Neural-network predictions for possibly hypothetical materials.

Y4Co2P5 (yttrium cobalt phosphide) in C2/m | ML-r²SCAN | AU 0.3